Estimated by a model fitted to DFT

Task: estimate the surrogate r2SCAN+rVV10 result for the tetragonal CoSn2(101)/trigonal TiTe2(0001) interface.
Answer: work of separation 0.56 J/m²

Q: What does surrogate r2SCAN+rVV10 give for P21/m Ta2Se3(10-1) on R-3m NaTlO2(10-14) (remark: this method failed a lab check: work of separation)?
A: The work of separation is 1.02 J/m².

Q: What does surrogate r2SCAN+rVV10 give for the cubic MgAu(111)/tetragonal LaCuOSe(101) interface (remark: this method failed a lab check: work of separation)?
A: The work of separation is 1.09 J/m².

Task: estimate the surrogate r2SCAN+rVV10 result for the orthorhombic V3B4(001)/cubic Fe(111) interface.
Answer: work of separation 4.92 J/m²